Within ML-r²SCAN, F6SiSn (space group C2/c, no. 15) is found to have a compression modulus of 32.9 GPa.

Within ML-r²SCAN+rVV10, the RuO2(101)–Ga(010) interface (remark: this method failed a lab check) is found to have an interface separation energy of 2.18 J/m².

AsRhSb (space group P2_1/c, no. 14) was studied in ML-r²SCAN (remark: without LO-TO splitting), where its highest optical phonon frequency at Γ equals 276 cm-1.

Within ML-r²SCAN with HSE06's shift, non-crystalline TiSeS (atomic ratio Ti:Se:S = 60:12:28) (remark: a learned potential made the glass; this method failed a lab check) is found to have a predicted Tauc gap of 2.98 eV.

Within ML-r²SCAN, the (011) facet of B2Ca4DyO10Sn (space group P2_1/c, no. 14) (remark: 4f levels left out) is found to have a VBM depth below vacuum of 3.83 eV.

Within ML-r²SCAN+rVV10, Hf4In3Sc3 (space group Pmma, no. 51) is found to have a predicted VBM–CBM gap of 0.00 eV.

Within ML-r²SCAN+rVV10 with HSE06 band edges, the tetragonal In(101)/cubic GaAs(111)B interface (remark: this method failed a lab check) is found to have an electron barrier height of 0.91 eV.

A Cu interstitial defect (Cu_i) in GaNbO4 (space group C2/m, no. 12) was studied in ML-DD-RSH-CAM (remark: further charges may be stable), where its (1+/0) thermodynamic transition level above the valence band edge equals 5.30 eV.

Within ML-r²SCAN, the (02-21) facet of O7PbSb2Sr2 (space group R32, no. 155) is found to have a VBM depth below vacuum of 4.71 eV.

I41md NbAs(001) on Pnma SrZrO3(010) was studied in ML-r²SCAN+rVV10 with HSE06 band edges (remark: this method failed a lab check), where its electron barrier height equals 1.22 eV.

Within ML-r²SCAN, O3Rb2Si (space group Cmcm, no. 63) is found to have an E_form of -2.50 eV/atom.

Within ML-r²SCAN, Ca2Ge3O12Sr4 (space group C2/m, no. 12) is found to have an average linear thermal expansivity at T = 300 K of 11.9 ppm/°C.